Rough figures, taken from calculations and perturbed at random

Q: What does approximate HSE06 hybrid DFT give for the Si_Hf–Al_Hf pair in m-HfO₂?
A: The ε(0/-1) − E_v is 0.91 eV.